Values estimated by a neural network for possibly hypothetical materials

ML-r²SCAN on a learned potential's paths run on MgO2 (Pa-3), Mg migration by the vacancy mechanism, charge: 2, path: the easiest finished: migration energy barrier = 1.92 eV
ML-r²SCAN+rVV10 run on bilayer HfTe3 (remark: this method failed a lab check) finished: energy per unit area required to separate the layers = 0.381 J/m^2